Neural-network predictions for possibly hypothetical materials (not first-principles results).

We ran ML-r²SCAN with HSE06's shift on amorphous Si35Nb25B25Zr15 oxide (remark: a learned potential made the glass; this method failed a lab check) and found that its estimated E$_{Tauc}$ is 4.69 eV. When Na2ZnTiO4 [Pc] is calculated with ML-DFT-HSE06, the formation energy per atom is -2.28 eV per atom. When Mn$_\text{Mo}$ in α-Bi$_2$Mo$_3$O$_{12}$ is calculated with ML-r²SCAN with HSE06 band edges (remark: further charges may be stable), the transition level ε(0/-1) measured from the VBM is 1.59 eV. When monoclinic Fe$_3$PaO$_8$ [Cm] is calculated with ML-r²SCAN+U, the bulk modulus B$_0$ is 142 GPa. We ran ML-r²SCAN+rVV10 on FePO3 [C2/m] and found that its hole effective mass m$_h$* is 17.7 m_e. We ran ML-DFT-r2SCAN on cubic Zr$_3$Zn$_2$AlN [Fd$\bar{3}$m] and found that its bulk modulus B$_0$ is 141 GPa. When Ge$_{25}$Si$_{11}$Te$_{31}$S$_{33}$ glass (at.%) is calculated with ML-r²SCAN+rVV10 (remark: a learned potential made the glass), the Young's modulus is 19.4 GPa. We ran ML-r²SCAN+rVV10 with HSE06 band edges on Pbcn AlTaO$_4$(010) contacted by Cmcm TiSi$_2$(010) (remark: this method failed a lab check) and found that its n-type Schottky barrier height is 0.53 eV. We ran ML-DFT-r2SCAN on Ge/Bi site exchange in monoclinic Ga$_5$Ge$_2$Bi [P2$_1$] (charge: 0) and found that its site-exchange energy for two neighboring atoms is -0.08 eV. When a (001)-oriented surface of orthorhombic Pd$_3$Pb [Pmmn] is calculated with ML-DFT-r2SCAN, the specific surface energy is 1.05 J/m^2. When NbO on H-terminated diamond(111) is calculated with ML-DFT-r2SCAN, the interfacial energy σ is -0.98 J/m^2. When F$\bar{4}$3m GaN(110) contacted by Pm$\bar{3}$m ScRh$_3$(100) is calculated with ML-r²SCAN+rVV10 with HSE06 band edges (remark: this method failed a lab check), the n-type Schottky barrier height is 1.06 eV. We ran ML-DFT-HSE06 on Si$_{11}$As$_{33}$Te$_{56}$ glass (at.%) (remark: a learned potential made the glass) and found that its estimated band gap E$_g$ excluding band-tail states is 1.48 eV. When MgO–Al$_2$O$_3$–SiO$_2$ glass (58.2 mol% MgO, 21.2 mol% Al$_2$O$_3$, 20.6 mol% SiO$_2$) is calculated with ML-DFT-r2SCAN (remark: a learned potential made the glass), the formation energy per atom is -2.98 eV per atom. When ZrO$_2$–Al$_2$O$_3$–HfO$_2$ glass (64.7 mol% ZrO$_2$, 17.6 mol% Al$_2$O$_3$, 17.6 mol% HfO$_2$) is calculated with ML-DFT-r2SCAN (remark: a learned potential made the glass), the static relative permittivity ε$_r$ is 18.9. When KBiTaO6 [P1] is calculated with ML-DFT-r2SCAN, the electron effective mass is 2.38 m_e.